Machine-learning estimates, not calculations

{"formula": "WN(10-12)/Cu3TaSe4(100) interface", "xc": "surrogate r2SCAN+rVV10", "remark": "this method failed a lab check: work of separation", "work of separation W_sep [J/m^2]": 1.6}
{"formula": "AgMg(110) on HfO2(001) (baddeleyite structure)", "xc": "surrogate r2SCAN+rVV10", "remark": "this method failed a lab check: a work of adhesion's change between two substrates", "work of separation W_sep [J/m^2]": 1.2}